Learned estimates of DFT results for materials that may not exist

Calculations on BaTiO3(110) [P4mm] covered by Au(111) [Fm-3m] with ML-r2SCAN+rVV10 with HSE06 band edges (remark: this method failed a lab check) yield an E_F − E_v at the interface of 2.70 eV. Calculations on P4/mmm TiAl(001) on Pm-3m BaSnO3(100) with ML-r2SCAN+rVV10 with HSE06 band edges (remark: this method failed a lab check) yield an E_F − E_v at the interface of 3.45 eV. Calculations on Cmcm TaB(010) on R-3 La4Ti3O12(0001) with ML-r2SCAN+rVV10 with HSE06 band edges (remark: this method failed a lab check) yield an E_F − E_v at the interface of 4.20 eV. Calculations on Pm-3m TbZn(111) on R-3m GeSb2Te4(0001) with ML-r2SCAN+rVV10 with HSE06 band edges (remark: this method failed a lab check; 4f levels left out) yield an E_F − E_v at the interface of 0.27 eV. With ML-r2SCAN+rVV10 with HSE06 band edges, we obtain for FeSe2(010) [Pnnm] covered by CoPt(001) [P4/mmm] (remark: this method failed a lab check) an E_F − E_v at the interface of 0.69 eV. With ML-r2SCAN+rVV10 with HSE06 band edges, we obtain for InTaO4(010) [P2/c] covered by CoSn2(100) [I4/mcm] (remark: this method failed a lab check) an E_F − E_v at the interface of 3.61 eV. With ML-r2SCAN+rVV10 with HSE06 band edges, we obtain for Pnma Ni2Si(001) on Fd-3m Ag2MoO4(110) (remark: this method failed a lab check) an E_F − E_v at the interface of 1.71 eV. With ML-r2SCAN+rVV10 with HSE06 band edges, we obtain for BaSrTi2O6(110) [I4mm] [perovskite (100)] covered by CoSi2(111) [Fm-3m] (remark: this method failed a lab check) an E_F − E_v at the interface of 3.06 eV. With ML-r2SCAN+rVV10 with HSE06 band edges, we obtain for P4/mbm Hf3Si2(100) on P21/c Pb2O3(100) (remark: this method failed a lab check) an E_F − E_v at the interface of 1.60 eV. With ML-r2SCAN+rVV10 with HSE06 band edges, we obtain for LiAlGe(110) [F-43m] covered by Al(100) [Fm-3m] (remark: this method failed a lab check) an E_F − E_v at the interface of 0.15 eV. With ML-r2SCAN+rVV10 with HSE06 band edges, we obtain for BaB2Se6(001) [Cmce] covered by ThRh3(110) [Pm-3m] (remark: this method failed a lab check) an E_F − E_v at the interface of 1.31 eV. With ML-r2SCAN+rVV10 with HSE06 band edges, we obtain for Fddd TiGe2(111) on P-3m1 HfSe2(0001) (remark: this method failed a lab check) an E_F − E_v at the interface of 0.84 eV. With ML-r2SCAN+rVV10 with HSE06 band edges, we obtain for NiWO4(010) [P2/c] covered by Au(110) [Fm-3m] (remark: this method failed a lab check) an E_F − E_v at the interface of 2.73 eV. With ML-r2SCAN+rVV10 with HSE06 band edges, we obtain for Ba3Nb2O8(0001) [R-3m] covered by NdHg(100) [Pm-3m] (remark: this method failed a lab check; 4f levels left out) an E_F − E_v at the interface of 5.58 eV. Calculations on I4/m Nb5Se4(110) on R-3c Al2O3(01-12) with ML-r2SCAN+rVV10 with HSE06 band edges (remark: this method failed a lab check) yield an E_F − E_v at the interface of 4.52 eV. Calculations on AlWO4(20-1) [C2/m] covered by TiN(100) [Fm-3m] with ML-r2SCAN+rVV10 with HSE06 band edges (remark: this method failed a lab check) yield an E_F − E_v at the interface of 2.08 eV. With ML-r2SCAN+rVV10 with HSE06 band edges, we obtain for C2/m TaSb2(001) on Fm-3m BaF2(111) (remark: this method failed a lab check) an E_F − E_v at the interface of 6.86 eV. Calculations on K3Sb(0001) [P6_3/mmc] covered by ScPt3(100) [Pm-3m] with ML-r2SCAN+rVV10 with HSE06 band edges (remark: this method failed a lab check) yield an E_F − E_v at the interface of 0.98 eV. Calculations on Ba2ZnBi2(010) [Ibam] covered by MnBi(10-10) [P6_3/mmc] with ML-r2SCAN+rVV10 with HSE06 band edges (remark: this method failed a lab check) yield an E_F − E_v at the interface of -0.15 eV. Calculations on GaSb(100) [F-43m] covered by PtIn2(111) [Fm-3m] with ML-r2SCAN+rVV10 with HSE06 band edges (remark: this method failed a lab check) yield an E_F − E_v at the interface of 0.01 eV. Calculations on GaSb(100) [F-43m] covered by Ti2N(111) [P4_2/mnm] with ML-r2SCAN+rVV10 with HSE06 band edges (remark: this method failed a lab check) yield an E_F − E_v at the interface of 0.07 eV. Calculations on CaI2(0001) [P-3m1] covered by YPt2(110) [Fd-3m] with ML-r2SCAN+rVV10 with HSE06 band edges (remark: this method failed a lab check) yield an E_F − E_v at the interface of 3.32 eV. With ML-r2SCAN+rVV10 with HSE06 band edges, we obtain for BiGaO3(100) [Pcca] covered by ScB2(10-11) [P6/mmm], lattice match 2 (remark: this method failed a lab check) an E_F − E_v at the interface of 2.59 eV. With ML-r2SCAN+rVV10 with HSE06 band edges, we obtain for BaMg2Bi2(0001) [P-3m1] covered by Fe3Si(100) [Fm-3m] (remark: this method failed a lab check) an E_F − E_v at the interface of 0.29 eV.